orthorhombic HgZn<sub>2</sub>SeS<sub>2</sub> (Cmc2<sub>1</sub>)
functional: ML-GW (G0W0@r²SCAN)
estimated electronic band gap: 2.11 eV